compound, space group, case, functional, remark, result
"film of Zr2InN (0001) on Y2Si2O7 (010), fit 3", -, -, ML-r²SCAN+rVV10, this method failed a lab check, ideal work of separation 1.44 J/m²
Al8CoO16Ra3, P-4m2, -, ML-r²SCAN+U and HSE06, -, electronic part of the relative permittivity (ε_el) 2.88
"In0.8125Ga0.1875As0.6875P0.3125/InAsP (43.75% P) heterojunction, strained to InAs0.75P0.25 (110)", -, -, ML-HSE06 + SOC, this method failed a lab check, valence band discontinuity ΔE_v (positive if higher in In0.8125Ga0.1875As0.6875P0.3125) 0.10 eV
Ca2YZn9, R-3m, -, ML-r²SCAN, -, predicted energy gap 0.00 eV
Ag6Br12CaCl4Li2Mg3, C2, -, ML-r²SCAN, -, r2SCAN-calculated ε_inf 3.59
O4Si3, P2_12_12_1, (001) surface, ML-r²SCAN+rVV10, -, ionization potential (IP) 5.76 eV
La3MoO6, R-3, -, "ML-r²SCAN, quasi-harmonic to first order", -, direction-averaged linear expansion coefficient α_L(300 K) computed with the r2SCAN functional 6.5 10⁻⁶/K
CaDyF2O4V, Cm, (001) surface, ML-r²SCAN, 4f levels left out, ionization potential (IP) 7.46 eV